Machine-learning estimates, not calculations

With estimated r²SCAN+rVV10, we obtain for P63/mmc C(0001)/Pm-3m YPd3(100) an interfacial work of separation of 0.7 J/m2.

With estimated r²SCAN+rVV10, we obtain for Pm-3m TbZn(100) on I4/m Hf5Te4(110) an interfacial work of separation of 1.9 J/m2.

With estimated r²SCAN+rVV10, we obtain for Pm-3m NdHg(111)/P63mc AlN(0001)B (remark: this method failed a lab check: work of separation) an interfacial work of separation of 2.6 J/m2.

With estimated r²SCAN+rVV10, we obtain for R-3c GaF3(10-14)/F-43m SiGe(110) an interfacial work of separation of 1.3 J/m2.

Calculations on Pm-3m TmAu(111)/Im-3m Cr(111) with estimated r²SCAN+rVV10 yield an interfacial work of separation of 2.8 J/m2.

With estimated r²SCAN+rVV10, we obtain for NiAl(110) on a Ti-terminated Mn5Si3-structured Ti5Si3(0001) substrate (remark: this method has passed no lab check, and failed one on pairs that react) an interfacial work of separation of 2.7 J/m2.

Calculations on Cmcm CrB(111)/F-43m GaAs(111)A with estimated r²SCAN+rVV10 (remark: this method failed a lab check: work of separation) yield an interfacial work of separation of 1.5 J/m2.

Calculations on Pm-3m FeCo(110)/R-3m Cs2O(0001) with estimated r²SCAN+rVV10 (remark: this method failed a lab check: work of separation) yield an interfacial work of separation of 0.6 J/m2.

With estimated r²SCAN+rVV10, we obtain for Im-3m Mo(110) on P-421c Pd4Se(100) an interfacial work of separation of 4.6 J/m2.

Calculations on Pnma GdAlO3(001) on C2/c LiTa3O8(110) with estimated r²SCAN+rVV10 yield an interfacial work of separation of 1.9 J/m2.

With estimated r²SCAN+rVV10, we obtain for I41/a CaMoO4(001)/P4/mbm KAlF4(001) an interfacial work of separation of 0.3 J/m2.

Calculations on I-4 Ti3Ge(101)/I41md TaP(101) with estimated r²SCAN+rVV10 yield an interfacial work of separation of 3.8 J/m2.

Calculations on Ir(111) on a MnP-structured PdSi(011) substrate with estimated r²SCAN+rVV10 (remark: this method has passed no lab check, and failed one on pairs that react) yield an interfacial work of separation of 3.7 J/m2.

Calculations on P6/mmm YCo5(0001) on P-3m1 La2O2Se(0001) with estimated r²SCAN+rVV10 (remark: this method failed a lab check: work of separation) yield an interfacial work of separation of 1.4 J/m2.

Calculations on Li(110) on a HfO2(110) (polar orthorhombic hafnia type) substrate with estimated r²SCAN+rVV10 (remark: this method failed a lab check: a work of adhesion's change between two substrates) yield an interfacial work of separation of 1.6 J/m2.

With estimated r²SCAN+rVV10, we obtain for Cmcm CaAg(010)/I4/mmm Ba2ZnN2(101) (remark: this method failed a lab check: work of separation) an interfacial work of separation of 1 J/m2.

Calculations on P63/mmc C(0001) on P63/mmc LiNbO2(0001) with estimated r²SCAN+rVV10 (remark: this method failed a lab check: work of separation) yield an interfacial work of separation of 0.6 J/m2.

Calculations on P41212 Ti5Si4(001)/P4/mmm NbRu(101) with estimated r²SCAN+rVV10 yield an interfacial work of separation of 4.3 J/m2.

Calculations on R-3m MgB9N(0001)/R-3c Cr2O3(01-12) with estimated r²SCAN+rVV10 yield an interfacial work of separation of 2.2 J/m2.

Calculations on I-4 Zr3Te(100) on Cmcm CrB(010) with estimated r²SCAN+rVV10 yield an interfacial work of separation of 4 J/m2.

With estimated r²SCAN+rVV10, we obtain for Pm-3m BaNbO3(100)/F-43m ZnSe(100) (remark: this method failed a lab check: work of separation) an interfacial work of separation of 1.3 J/m2.

Calculations on Fm-3m Pd(110)/P63/mmc Os(10-11) with estimated r²SCAN+rVV10 yield an interfacial work of separation of 4.7 J/m2.

Calculations on R-3c LaCuO3(01-12)/P4/mmm MnPt(001) with estimated r²SCAN+rVV10 yield an interfacial work of separation of 5.7 J/m2.

With estimated r²SCAN+rVV10, we obtain for Fm-3m Ni(111)/Pmmn Cu3Sn(001) an interfacial work of separation of 3.1 J/m2.

Calculations on Cmce Ga(111)/Fm-3m Ag(110) with estimated r²SCAN+rVV10 yield an interfacial work of separation of 1.9 J/m2.

Calculations on Pm-3m TmAu(110)/Pnma MoO3(100) with estimated r²SCAN+rVV10 (remark: this method failed a lab check: work of separation) yield an interfacial work of separation of 2.7 J/m2.

Calculations on P4/mmm FePd(001)/Fm-3m LiCl(100) with estimated r²SCAN+rVV10 (remark: this method failed a lab check: work of separation) yield an interfacial work of separation of 0.6 J/m2.

Calculations on Fm-3m Cu(111)/P6/mmm MgB2(10-11) with estimated r²SCAN+rVV10 yield an interfacial work of separation of 2.9 J/m2.

Calculations on I-42m Cu2ZnGeS4(001)/Pnma GeSe(001) with estimated r²SCAN+rVV10 yield an interfacial work of separation of 0.5 J/m2.

With estimated r²SCAN+rVV10, we obtain for Pm-3m Ti3InN(110) on R-3c AlF3(01-12) (remark: this method failed a lab check: work of separation) an interfacial work of separation of 1.2 J/m2.

Calculations on Immm V3B4(001)/F-43m ErNiSb(110) with estimated r²SCAN+rVV10 (remark: this method failed a lab check: work of separation) yield an interfacial work of separation of 3.1 J/m2.

With estimated r²SCAN+rVV10, we obtain for I-4 ZnAl2Se4(001)/I41/a SrZnF4(001) an interfacial work of separation of 1.2 J/m2.